Estimated by a model fitted to DFT

Calculations on barium selenide (100) covered by TiGa3 (001) with estimated r2SCAN+rVV10 (remark: this method failed a lab check: work of separation) yield a work of separation of 0.75 J/m².
With estimated r2SCAN+rVV10, we obtain for hexagonal carbon (0001) covered by nickel germanide (101) a work of separation of 0.39 J/m².
Calculations on ZrPtGe (100) covered by TbMg (100) with estimated r2SCAN+rVV10 yield a work of separation of 3.3 J/m².
Calculations on aluminum (001) on magnesium gallate (001) with estimated r2SCAN+rVV10 (remark: this method failed a lab check: a work of adhesion's change between two substrates) yield a work of separation of 0.68 J/m².
Calculations on Fm-3m ErSb(100) on Pnma YCuS2(100) with estimated r2SCAN+rVV10 (remark: this method failed a lab check: work of separation) yield a work of separation of 0.62 J/m².
Calculations on BaMg2Sb2 (0001) covered by cesium tellurium chloride (111) with estimated r2SCAN+rVV10 yield a work of separation of 0.29 J/m².
With estimated r2SCAN+rVV10, we obtain for gold (001) on Ca-terminated calcium titanate (010) (remark: this method failed a lab check: a work of adhesion's change between two substrates) a work of separation of 0.94 J/m².
Calculations on I-42d AgGaSe2(101) on I-42d AgInS2(101) with estimated r2SCAN+rVV10 yield a work of separation of 0.81 J/m².
Calculations on strontium titanate (100) covered by boron phosphide (100) with estimated r2SCAN+rVV10 yield a work of separation of 2.46 J/m².
Calculations on Cmcm ScGe(010) on Cc Ga2Se3(010) with estimated r2SCAN+rVV10 (remark: this method failed a lab check: work of separation) yield a work of separation of 1.43 J/m².
With estimated r2SCAN+rVV10, we obtain for P63/mmc V2GaC(0001) on Fm-3m Al(111) a work of separation of 5.06 J/m².
With estimated r2SCAN+rVV10, we obtain for Y4C5 (010) covered by LaMg3 (100) a work of separation of 2 J/m².
With estimated r2SCAN+rVV10, we obtain for Nb4AlC3 (0001) covered by NbRh3 (110) a work of separation of 5.24 J/m².
With estimated r2SCAN+rVV10, we obtain for manganese telluride (10-10) covered by bismuth oxyselenide (112) a work of separation of 0.46 J/m².
With estimated r2SCAN+rVV10, we obtain for C2/m TaSb2(001) on P63/mmc Mg(0001) a work of separation of 1.78 J/m².
Calculations on Pd3Sn (100) covered by tungsten disilicide (110) with estimated r2SCAN+rVV10 yield a work of separation of 4.06 J/m².
With estimated r2SCAN+rVV10, we obtain for silver bromide (110) covered by platinum (100) (remark: this method failed a lab check: work of separation) a work of separation of 1.52 J/m².
With estimated r2SCAN+rVV10, we obtain for molybdenum trioxide (100) covered by Bi2GeO5 (100) a work of separation of 0.4 J/m².
With estimated r2SCAN+rVV10, we obtain for V8N (110) covered by sodium (100) a work of separation of 1.24 J/m².
With estimated r2SCAN+rVV10, we obtain for Pt(111) on VSi2(0001) (C40 structure) (remark: this method has passed no lab check, and failed one on pairs that react) a work of separation of 4.76 J/m².
With estimated r2SCAN+rVV10, we obtain for manganese aluminum (001) covered by thorium monotelluride (111) a work of separation of 2.57 J/m².
Calculations on Co2MnGe (100) covered by NbAu2 (11-20) with estimated r2SCAN+rVV10 yield a work of separation of 4.08 J/m².
Calculations on P2/c ZnWO4(111) on P63mc MgTe(10-10) with estimated r2SCAN+rVV10 yield a work of separation of 0.65 J/m².
Calculations on Ama2 Sr2GeSe4(100) on Fm-3m SnF3(110) with estimated r2SCAN+rVV10 yield a work of separation of 0.69 J/m².